Surrogate-model predictions

Within surrogate r2SCAN+rVV10, Pd(111) on ThO2(111) (fluorite structure) (remark: this method failed a lab check: a work of adhesion's change between two substrates) is found to have an interface separation energy of 1.31 J m-2. Within surrogate r2SCAN+rVV10, Cd2GeAs4(001) (Pnma) deposited on HfZrO4(001) (P-1) [baddeleyite (001)] is found to have a work of separation per unit area of 0.7 J m-2. BeSe(110) (F-43m) deposited on InPO4(011) (Cmcm) was studied in surrogate r2SCAN+rVV10, where its work of separation per unit area equals 1.27 J m-2. CuAu(101) (P4/mmm) deposited on ScSi(010) (Cmcm) was studied in surrogate r2SCAN+rVV10, where its work of separation per unit area equals 2.41 J m-2. La(110) (Fm-3m) deposited on Zr2Si(101) (I4/mcm) was studied in surrogate r2SCAN+rVV10, where its work of separation per unit area equals 2.56 J m-2. Fm-3m HfC(100) on Fd-3m LuIr2(100) was studied in surrogate r2SCAN+rVV10, where its work of separation per unit area equals 3.05 J m-2. Within surrogate r2SCAN+rVV10, Ni3C(11-23) (R-3c) deposited on YSi2(11-20) (P6/mmm) is found to have a work of separation per unit area of 3.23 J m-2. Within surrogate r2SCAN+rVV10, PtGe(011) (Pnma) deposited on KBrO3(11-20) (R3m) (remark: this method failed a lab check: work of separation) is found to have a work of separation per unit area of 1.07 J m-2.